Surrogate-model predictions

## monoclinic hafnium oxide (P2₁/c, No. 14), C at the O position adjacent to a Fe interstitial (C_O–Feᵢ)
estimated HSE06 hybrid DFT results
E_bind (energy released on pairing) for (C_O-Feᵢ)′′ from C_O′′ + Feᵢ×: 0.65 eV

## 4H-silicon carbide, P at the Si position adjacent to a Cl interstitial (P_Si–Clᵢ)
ML-estimated HSE06 hybrid DFT results
E_bind (energy released on pairing) for neutral pair from neutral constituents: 2.15 eV